Estimates from a network trained on simulations:

When a dilute Si solute in Zr (P6/mmm) is calculated with ML-r²SCAN, the heat of solution ΔH_sol from the pure element is -0.95 eV.